Estimates, from a fitted model

Table. ML-estimated bandgap [eV].
K0.1Rb1.9CoS2, 2.17
Cd0.92Mg0.08Se, 1.94
EuErCuSe0.15S2.85, 1.89
NaSb<sub>0.89</sub>Sn<sub>0.11</sub>O<sub>2</sub>, 3.06
BaZnSiS<sub>4</sub>, 4.25
Ti(WO<sub>4</sub>)<sub>2</sub> [P2<sub>1</sub>3, #198], 3.52
KNdCdTe3, 1.78
In0.25Fe0.75Cl, 2.31
Cd<sub>3</sub>AsS<sub>4</sub>Br, 2.54
La<sub>0.88</sub>V<sub>1.12</sub>O<sub>2.28</sub>N<sub>0.66</sub>, 0.63
CuSb<sub>0.08</sub>Bi<sub>0.92</sub>S<sub>2</sub>, 1.02
Ba<sub>0.06</sub>Sr<sub>1.94</sub>Nb<sub>2</sub>O<sub>7</sub> (barium strontium niobium oxide) [Cmc2<sub>1</sub>, #36], 3.92
Cs<sub>2</sub>BeSi<sub>3</sub>Se<sub>8</sub>, 3.08
BaCaGeO<sub>4</sub>, 5.29
RbHgBr<sub>0.2</sub>Cl<sub>2.8</sub>, 3.29
K<sub>2</sub>Zr<sub>0.95</sub>Hf<sub>0.05</sub>O<sub>3</sub> (potassium zirconium hafnium oxide), 4.97
CsPbSeO<sub>3</sub>F, 3.79
Tl<sub>3</sub>Ga<sub>3</sub>Ge<sub>7</sub>Se<sub>20</sub>, 2.06
Cs<sub>2</sub>NaYbCl<sub>6</sub> (cesium sodium ytterbium chloride), 3.96
Ga<sub>2</sub>Ge<sub>0.24</sub>S<sub>2.76</sub>, 2.83
GaP<sub>0.95</sub>V<sub>0.05</sub>O<sub>4</sub>, 5.77
Sr<sub>2</sub>MnO<sub>2</sub>Cu<sub>2</sub>Se<sub>2</sub>, 1.69
K<sub>2</sub>FeSi<sub>3</sub>S<sub>8</sub>, 2.48
Mg<sub>2</sub>Ge<sub>0.1</sub>Si<sub>0.9</sub> [Fm-3m, #225], 0.80